| compound | symmetry | method | hole mass [m_e] |
|---|---|---|---|
| C5H8Cl3TiNO | P21/c | ML-r2SCAN+rVV10 | 6 |
| hexagonal Tb2Y3Te2H5Se3 | P-62m, hexagonal | ML-r2SCAN | 0.4 |
| hexagonal BiSbCl4F2 | P63/mmc, hexagonal | ML-r2SCAN | 2.4 |
| monoclinic In4Au2Se3S3Cl2 | C2, monoclinic | ML-r2SCAN | 1.3 |
| monoclinic Ca6SSe5 | C2/m, monoclinic | ML-r2SCAN+rVV10 | 0.8 |
| orthorhombic SrYAgSe3 (strontium yttrium silver selenide) | Cmcm, orthorhombic | ML-r2SCAN+rVV10 | 0.7 |
| CsLiClF | P-42m | ML-r2SCAN | 3 |
| triclinic In3CuSi2H6Se6 | P-1, triclinic | ML-r2SCAN+rVV10 | 3.1 |
| trigonal CsGd(SO3)2 | P-3m1, trigonal | ML-r2SCAN | 4 |
| monoclinic BaPb5Se6 (barium lead selenide) | C2/m, monoclinic | ML-r2SCAN+rVV10 | 0.29 |
| LiNbCu2Sn2Rh2S6 | P21212 | ML-r2SCAN | 1.0 |
| monoclinic Cu2MgGeTeSe3 | Cm, monoclinic | ML-r2SCAN | 0.6 |
| rhombohedral Rb3Sc2Cl9 (rubidium scandium chloride) | R-3c, rhombohedral | ML-r2SCAN+rVV10 | 2.4 |
| K2Nb3F9 | P-421m | ML-r2SCAN | 11 |
| monoclinic Cs2Si2S5 | C2/c, monoclinic | ML-r2SCAN+rVV10 | 7 |
| trigonal GeAs4Te7 | P-3m1, trigonal | ML-r2SCAN+rVV10 | 0.19 |